Ba2MnAlO2F5 [No. 1] | ML-r²SCAN | largest on-site spin moment (sphere-integrated): 4.07 Bohr magnetons